Surrogate-model predictions for known or invented materials (not calculations):

Task: estimate the ML-r2SCAN+rVV10 with HSE06 band edges result for Hf(0001) on Pb-ended PbTiO3(100) (tetragonal perovskite structure).
Answer: n-SBH 0.53 eV

Q: What does ML-r2SCAN+rVV10 with HSE06 band edges give for SrF$_2$ (110) covered by Cu$_3$Au (111)?
A: The n-SBH is 4.25 eV.